Predictions of a model fitted to DFT for materials that may not exist.

ML-r2SCAN+rVV10 run on hexagonal MoInSe2 (P-6m2) finished: shear modulus = 24 GPa
ML-DD-RSH-CAM run on monoclinic Ni3Cs2S4 (Pc), Cs interstitial (remark: further charges may be stable) finished: transition level above valence band (0/-1) = 2.8 eV